Estimated by a model fitted to DFT

According to ML-predicted r2SCAN+rVV10, ruthenium aluminide (110) bonded to antifluorite-type lithium oxide (110) (remark: this method failed a lab check: a work of adhesion's change between two substrates) has an ideal work of separation of 1.41 J/m2.
According to ML-predicted r2SCAN+rVV10, gold(111) [Fm3̄m] deposited on strontium hydride (001) [Pnma] (remark: this method failed a lab check: work of separation) has an ideal work of separation of 1.12 J/m2.
According to ML-predicted r2SCAN+rVV10, Fm-3m PaAs(100) on Fm-3m NaCl(110) (remark: this method failed a lab check: work of separation) has an ideal work of separation of 0.56 J/m2.
According to ML-predicted r2SCAN+rVV10, dimolybdenum boride (101) [I4/mcm] deposited on Ca₄As₂O(001) [I4/mmm] (remark: this method failed a lab check: work of separation) has an ideal work of separation of 1.78 J/m2.
According to ML-predicted r2SCAN+rVV10, P-3m1 SrZn2P2(0001) on Fm-3m KI(100) has an ideal work of separation of 0.36 J/m2.
According to ML-predicted r2SCAN+rVV10, SRO(010) [Pnma] deposited on BaNbO₃(110) [Pm3̄m] has an ideal work of separation of 2.17 J/m2.
At the ML-predicted r2SCAN+rVV10 level, antimony(0001) bonded to V-terminated 211 MAX-type vanadium aluminum carbide (0001) (remark: this method has passed no lab check, and failed one on pairs that react) shows an ideal work of separation of 2.22 J/m2.
At the ML-predicted r2SCAN+rVV10 level, HoMg(100) [Pm3̄m] deposited on sodium fluoride (100) [Fm3̄m] (remark: this method failed a lab check: work of separation) shows an ideal work of separation of 0.56 J/m2.
At the ML-predicted r2SCAN+rVV10 level, Pnma IrGe(011) on P-3m1 Ag2F(10-10) shows an ideal work of separation of 2.09 J/m2.
According to ML-predicted r2SCAN+rVV10, disilicon dinitride oxide (110) [Cmc2₁] deposited on distrontium germanide (100) [Pnma] has an ideal work of separation of 2.5 J/m2.
At the ML-predicted r2SCAN+rVV10 level, TiAl(101) on SnO2-ended BaSnO3(001) (cubic perovskite structure) (remark: this method failed a lab check: a work of adhesion's change between two substrates) shows an ideal work of separation of 3.13 J/m2.
According to ML-predicted r2SCAN+rVV10, GaO₂H(100) [Pnma] deposited on zirconium silicate (110) [I4₁/amd] has an ideal work of separation of 1.3 J/m2.